Approximate values: calculated results with some random noise added.

The short answer is that the approximate PBE0 (0/2+) thermodynamic transition level above the valence band edge for a hydrogen interstitial paired with a nitrogen interstitial in monoclinic HfO2 (P21/c, No. 14) (remark: H_i–N_i can rearrange into a lower defect) is 2.52 eV.
Here the ΔEm for migration in the (0 0 1) plane for manganese interstitial migration in hexagonal tungsten selenide WSe2 (P63/mmc, No. 194, bulk 2H, doubly positive, unpaired electrons: 5) is given by approximate DFT (r2SCAN) as 0.8 eV.
In this work, the three-dimensional migration energy for nitrogen interstitial migration in tetragonal titanium oxide TiO2 (P42/mnm, No. 136, rutile, triply positive) at the approximate hybrid DFT (HSE06) level is 1.1 eV.
Applied to the aluminum arsenide/Ga0.5Al0.5As interface on AlAs(001), approximate HSE06 with spin–orbit coupling gives the conduction-band edge of the second layer above that of the first layer as 0.16 eV.
The table lists the approximate DFT (r2SCAN) activation energy of diffusion for diffusion of the Nb(Pt)-V(Pt) complex in cubic Pt (Fm-3m, No. 225, fcc) (remark: The lowest form has the vacancy as far from the guest as the definition allows, so they may repel, and be kept together only by the definition) as about 2.58 eV.
Approximate DFT (r2SCAN) puts the activation energy of diffusion for diffusion of the Al(Ti)-V(Ti) complex in hexagonal Ti (P63/mmc, No. 194, hcp) at 3.22 eV.
The E_bind for (N(O)-V(O))[5+] formed from N(O)[3+] + V(O)[2+] (positive = bound) that approximate hybrid DFT (HSE06) assigns to a nitrogen-on-oxygen substitution paired with an oxygen monovacancy in monoclinic ordered Hf0.5Zr0.5O2 (Pc, No. 7, long-range-ordered alloy) (remark: N_O–v_O(+5) may not be converged; a level of N_O–v_O may be missing) is -0.57 eV.
Entry for Ge migration by the vacancy mechanism in SiC (P63mc, 4H, on Si's site, paired with a vacancy of Si, charge 0, unpaired electrons: 2): approximate DFT (r2SCAN) migration energy along at least the [2 1 0] direction = 4.68 eV.
Estimated three-dimensional migration energy for manganese interstitial migration in cubic zinc sulfide ZnS (F-43m, No. 216, zinc-blende, doubly positive, unpaired electrons: 5) (approximate hybrid DFT (HSE06)): about 0.98 eV.
The approximate HSE06 with spin–orbit coupling ΔΦBn for Sb substituting for Si in plane 5 (site 1, 4 Si neighbors) at the a-Mo0.33Si0.67/Si interface, sample 2 is about -1.19 eV.
What does approximate hybrid DFT (HSE06) give for the (2−/0) thermodynamic transition level below the conduction band edge of a substitutional indium impurity paired with a fluorine interstitial in Ge-I? 0.75 eV.
For a system consisting of a tin-on-gallium substitution paired with antisite zinc on the gallium sublattice in monoclinic indium gallium zinc oxide InGaZnO4 (P2/m, No. 10, long-range-ordered alloy), the approximate hybrid DFT (HSE06) (0/+) thermodynamic transition level above the valence band edge is 0.34 eV.
